# Approximate values from a learned model for possibly hypothetical materials (not simulated directly)

Compound	Space group	Functional	Result
orthorhombic Ca3Cu4Ge4	Immm, No. 71	ML-DFT (r2SCAN)	fraction of incident sunlight absorbed by an opaque specimen 46.4 %
tetragonal Sr2RhZn3Ga4	P-4m2, No. 115	ML-DFT (r2SCAN)	imaginary part of the interband dielectric function at 1.5 eV 22.4